Approximate values from a learned model for possibly hypothetical materials (not first-principles results)

Formula, Space group, Case, Functional, κ_L at 100 nm grain size [W/(m·K)]
trigonal PtZnTeO₆, P312, at 300 K, ML-r²SCAN, 7.0